Estimated by a model fitted to DFT

Vanadium in an interstitial position neighboring Cd substituting for Si in 3C-CSi (F-43m, cubic) was studied in ML-estimated DFT-HSE06, where its binding energy (positive if they attract) (between neutral defects) equals 4.23 eV. Within estimated HSE06, Fe substituting for Hf and one Ca atom in place of a host Hf atom on neighbouring sites in monoclinic HfO2 (P21/c) is found to have a binding energy of the pair in charge state +1 of 0.49 eV. Sr on Zr's site next to W on Zr's site in monoclinic ZrO2 (P21/c) was studied in ML-predicted HSE06, where its fixed-charge binding energy for Sr_Zr(0) + W_Zr(+2) → Sr_Zr–W_Zr(+2) equals 0.33 eV.